Estimates for ideal, clean interfaces

Pt$_3$Si(11$\bar{1}$)/NbB$_2$(11$\bar{2}$0) interface | ML-estimated r2SCAN+rVV10 | work of separation 4 J/m²
FePt(100)/Nb$_3$Au(110) interface | ML-estimated r2SCAN+rVV10 | work of separation 5.5 J/m²
HoRh(110)/MgBe$_2$N$_2$(10$\bar{1}$1) interface | ML-estimated r2SCAN+rVV10 (remark: this method failed a lab check: work of separation) | work of separation 1.3 J/m²
Pna21 MgSiN2(100) on C2/m GaTe(20-1) | ML-estimated r2SCAN+rVV10 | work of separation 0.4 J/m²
Y$_3$TaO$_7$(100)/Cu$_2$SnS$_3$(010) interface | ML-estimated r2SCAN+rVV10 | work of separation 1 J/m²
YPd$_3$(100)/YB$_4$(100) interface | ML-estimated r2SCAN+rVV10 | work of separation 3 J/m²
ZrRh$_3$(100)/body-centered cubic W(110) interface | ML-estimated r2SCAN+rVV10 | work of separation 5.6 J/m²
NiAl(110) deposited on Hf-ended orthorhombic perovskite-type SrHfO$_3$(010) | ML-estimated r2SCAN+rVV10 (remark: this method failed a lab check: a work of adhesion's change between two substrates) | work of separation 1.3 J/m²
Pm-3m ErMg(100) on P-1 HfZrO4(001) [baddeleyite (001)] | ML-estimated r2SCAN+rVV10 (remark: this method failed a lab check: work of separation) | work of separation 3.1 J/m²
Pt$_3$Te$_4$(0001)/PdSe(100) interface | ML-estimated r2SCAN+rVV10 (remark: this method failed a lab check: work of separation) | work of separation 0.7 J/m²
FePt(101)/AgScO$_2$(0001) interface | ML-estimated r2SCAN+rVV10 (remark: this method failed a lab check: work of separation) | work of separation 1.8 J/m²
Fd-3m PrMg2(111) on P63/mmc Dy(0001) | ML-estimated r2SCAN+rVV10 | work of separation 2.2 J/m²
NdCd(100)/LaCuO$_3$(10$\bar{1}$4) interface | ML-estimated r2SCAN+rVV10 | work of separation 5.6 J/m²
BeO(10$\bar{1}$0)/BaSe(100) interface | ML-estimated r2SCAN+rVV10 | work of separation 0.5 J/m²
YAg(111)/Ta$_2$AlC(0001) interface | ML-estimated r2SCAN+rVV10 | work of separation 3.2 J/m²
CuS(0001)/TeO$_2$(110) interface | ML-estimated r2SCAN+rVV10 (remark: this method failed a lab check: work of separation) | work of separation 0.6 J/m²
TiAl$_3$(112)/PtS(112) interface | ML-estimated r2SCAN+rVV10 (remark: this method failed a lab check: work of separation) | work of separation 2.7 J/m²
Al(100)/Ag(100) interface | ML-estimated r2SCAN+rVV10 | work of separation 2.3 J/m²
Ti$_2$GaC(0001)/V$_2$B$_3$(010) interface | ML-estimated r2SCAN+rVV10 | work of separation 4.5 J/m²
LaCd(110)/Hf(10$\bar{1}$0) interface | ML-estimated r2SCAN+rVV10 | work of separation 2.5 J/m²
P63/mmc Ru(10-10) on C2/m NbAs2(20-1) | ML-estimated r2SCAN+rVV10 | work of separation 3.9 J/m²
Fd-3m YPt2(100) on P63/mmc PtSn(10-10) | ML-estimated r2SCAN+rVV10 | work of separation 2.8 J/m²
Ti$_5$Se$_4$(110)/LaSn$_3$(111) interface | ML-estimated r2SCAN+rVV10 | work of separation 1 J/m²
Pt(111)/NiTiO$_3$(0001) interface | ML-estimated r2SCAN+rVV10 (remark: this method failed a lab check: work of separation) | work of separation 1.7 J/m²
Cr$_2$AlC(10$\bar{1}$0)/Ge$_2$Sb$_2$Te$_5$(0001) interface | ML-estimated r2SCAN+rVV10 (remark: this method failed a lab check: work of separation) | work of separation 0.8 J/m²
Ba$_4$Sb$_2$O(001)/Sr$_4$As$_2$O(001) interface | ML-estimated r2SCAN+rVV10 | work of separation 0.6 J/m²
LaGa$_2$(10$\bar{1}$1)/Cs$_2$PtC$_2$(10$\bar{1}$0) interface | ML-estimated r2SCAN+rVV10 (remark: this method failed a lab check: work of separation) | work of separation 0.5 J/m²
VB(010)/TiSi(110) interface | ML-estimated r2SCAN+rVV10 | work of separation 4 J/m²
DyH$_2$(111)/SrCuAs(0001) interface | ML-estimated r2SCAN+rVV10 (remark: this method failed a lab check: work of separation) | work of separation 0.8 J/m²
PaN(100)/HfSiS(001) interface | ML-estimated r2SCAN+rVV10 | work of separation 2.1 J/m²
CoAl(100)/Mg$_3$Nb$_6$O$_{11}$(0001) interface | ML-estimated r2SCAN+rVV10 (remark: this method failed a lab check: work of separation) | work of separation 1.7 J/m²
In(101) deposited on B-ended aluminium diboride-type ZrB$_2$(0001) | ML-estimated r2SCAN+rVV10 (remark: this method has passed no lab check, and failed one on pairs that react) | work of separation 2.4 J/m²